According to ML-r2SCAN, BeFeGe2As4 (I-4, #82) has a largest effective e31 of a substrate-clamped film of 0.155 C/m2.